Approximate values from a learned model for materials that may not exist (not simulated directly).

compound & symmetry & theory & DD-r²SCANH direct–fundamental gap difference E$_{g}$,dir − E$_{g}$ [eV] \\
\hline
ThSi3O8 & C2/m & ML-DD-r²SCANH with spin-orbit coupling & 0.052 \\